The ML-estimated thermal conductivity k of SrMg2Sn2 is roughly 16.3 W/(m K).
The ML-estimated thermal conductivity k of Mo2 O9 W1 is roughly 5.5 W/(m K).
The ML-estimated thermal conductivity k of La2 Pt3 is roughly 28.6 W/(m K).
The ML-estimated thermal conductivity k of Fe1 Ge1 Te1 is roughly 0.84 W/(m K).
The ML-estimated thermal conductivity k of Co1 S1 Sn1 is roughly 0.64 W/(m K).
The ML-estimated thermal conductivity k of Bi2 Cl3 I6 Rb3 is roughly 0.235 W/(m K).
The ML-estimated thermal conductivity k of Cs2K6Sb3 is roughly 1.26 W/(m K).